Machine-learning estimates, not calculations

surrogate r2SCAN+rVV10 predicts that P63/mmc Ru(10-11) on I41/amd YPO4(110) (remark: this method failed a lab check: work of separation) has a work of interfacial separation of 1.03 J/m2.
surrogate r2SCAN+rVV10 predicts that P6/mmm MgB2(10-10) on P3221 SiO2(10-11) (remark: this method failed a lab check: work of separation) has a work of interfacial separation of 2.53 J/m2.
surrogate r2SCAN+rVV10 predicts that YPd₃(100) (Pm3̄m) with a tungsten carbide (101̄0) (P6̄m2) overlayer has a work of interfacial separation of 4 J/m2.
surrogate r2SCAN+rVV10 gives strontium stannate (001) (Pnma) with a TmIn₃(110) (Pm3̄m) overlayer (remark: this method failed a lab check: work of separation) a work of interfacial separation of 2.19 J/m2.
surrogate r2SCAN+rVV10 gives Pnma PdSi(101) on Pm-3m MgAg(100) a work of interfacial separation of 2.32 J/m2.
surrogate r2SCAN+rVV10 predicts that cadmium sulfide (110) (F4̄3m) with a chromium tetraboride (100) (Pnnm) overlayer (remark: this method failed a lab check: work of separation) has a work of interfacial separation of 2.1 J/m2.
surrogate r2SCAN+rVV10 predicts that Pm-3m MgPd(110) on P42/nmc HfO2(101) (remark: this method failed a lab check: work of separation) has a work of interfacial separation of 1.22 J/m2.
surrogate r2SCAN+rVV10 gives yttrium oxyfluoride (0001) (R3̄m) with a barium fluoride (111) (Fm3̄m) overlayer a work of interfacial separation of 0.53 J/m2.
surrogate r2SCAN+rVV10 predicts that Ti₈C₅(0001) (R3̄m) with an actinium(111) (Fm3̄m) overlayer has a work of interfacial separation of 2.99 J/m2.
surrogate r2SCAN+rVV10 predicts that chromium(110) (Im3̄m) with a palladium ditelluride (0001) (P3̄m1) overlayer has a work of interfacial separation of 2.31 J/m2.
surrogate r2SCAN+rVV10 predicts that Fm-3m Ag(100) on P63/mmc LaSeF(10-10) (remark: this method failed a lab check: work of separation) has a work of interfacial separation of 0.44 J/m2.
surrogate r2SCAN+rVV10 predicts that xenon(110) (Fm3̄m) with an iron rhodium (100) (Pm3̄m) overlayer (remark: this method failed a lab check: work of separation) has a work of interfacial separation of 0.27 J/m2.
surrogate r2SCAN+rVV10 predicts that the interface between platinum(001) and FeB-type titanium monosilicide (110) (remark: this method has passed no lab check, and failed one on pairs that react) has a work of separation (WoS) of 4.73 J/m2.
surrogate r2SCAN+rVV10 predicts that Ga₃PO₇(112̄0) (R3m) with a niobium(100) (Im3̄m) overlayer (remark: this method failed a lab check: work of separation) has a work of interfacial separation of 3.47 J/m2.
surrogate r2SCAN+rVV10 predicts that lanthanum rhodate (110) (Pnma) with a SrPd₂(111) (Fd3̄m) overlayer (remark: this method failed a lab check: work of separation) has a work of interfacial separation of 2.72 J/m2.
surrogate r2SCAN+rVV10 predicts that molybdenum dioxide (101) (P4₂/mnm) with a Hf₃Ge₂(110) (P4/mbm) overlayer has a work of interfacial separation of 3.68 J/m2.
surrogate r2SCAN+rVV10 predicts that hafnium monosilicide (210) (Pnma) with a niobium-tin(100) (Pm3̄n) overlayer has a work of interfacial separation of 3.61 J/m2.
surrogate r2SCAN+rVV10 gives P4/mbm YB4(001) on P42/nmc HfO2(001) (remark: this method failed a lab check: work of separation) a work of interfacial separation of 2.08 J/m2.
surrogate r2SCAN+rVV10 gives Hf₅Te₄(110) (I4/m) with an yttrium dihydride (111) (Fm3̄m) overlayer a work of interfacial separation of 1.11 J/m2.
surrogate r2SCAN+rVV10 predicts that the interface between potassium(110) and zirconia(210) (polar orthorhombic hafnia type) (remark: this method failed a lab check: a work of adhesion's change between two substrates) has a work of separation (WoS) of 0.77 J/m2.
surrogate r2SCAN+rVV10 predicts that KNdS₂(101̄1) (R3̄m) with a rhodium(111) (Fm3̄m) overlayer (remark: this method failed a lab check: work of separation) has a work of interfacial separation of 1.39 J/m2.
surrogate r2SCAN+rVV10 predicts that silica(100) (P4₁2₁2) with a trinickel diselenide (112̄0) (R32) overlayer (remark: this method failed a lab check: work of separation) has a work of interfacial separation of 2.2 J/m2.
surrogate r2SCAN+rVV10 gives hafnium diselenide (0001) (P3̄m1) with a LaZn₅(101̄0) (P6/mmm) overlayer (remark: this method failed a lab check: work of separation) a work of interfacial separation of 1.13 J/m2.
surrogate r2SCAN+rVV10 predicts that Cmmm Nb5B6(010) on P4mm BaTiO3(100) (remark: this method failed a lab check: work of separation) has a work of interfacial separation of 2.98 J/m2.
surrogate r2SCAN+rVV10 predicts that ScNi₂(110) (Fd3̄m) with a ruthenium dioxide (110) (P4₂/mnm) overlayer has a work of interfacial separation of 4.26 J/m2.
surrogate r2SCAN+rVV10 predicts that SiC₂N₄(110) (Pn3̄m) with a thorium(IV) nitride (0001) (R3̄m) overlayer has a work of interfacial separation of 0.62 J/m2.
surrogate r2SCAN+rVV10 predicts that rubidium iodide (110) (Fm3̄m) with a LaMg₃(110) (Fm3̄m) overlayer (remark: this method failed a lab check: work of separation) has a work of interfacial separation of 0.44 J/m2.
surrogate r2SCAN+rVV10 predicts that BST50(110) (I4mm) [perovskite (100)] with a germanium(110) (Fd3̄m) overlayer has a work of interfacial separation of 0.79 J/m2.
surrogate r2SCAN+rVV10 gives Pt(111) on Mo-ended MoB2(0001) (rhombohedral MoB2 structure) (remark: this method has passed no lab check, and failed one on pairs that react) a work of separation (WoS) of 4.96 J/m2.
surrogate r2SCAN+rVV10 gives gadolinium tantalate (001) (P2/c) with an iron diphosphide (010) (Pnnm) overlayer a work of interfacial separation of 1.27 J/m2.
surrogate r2SCAN+rVV10 gives I4/mmm ZrH2(101) on P-62m TaN(11-20) a work of interfacial separation of 2.96 J/m2.
surrogate r2SCAN+rVV10 predicts that tantalum diboride (101̄2) (P6/mmm) with a MgAg(110) (Pm3̄m) overlayer has a work of interfacial separation of 2.39 J/m2.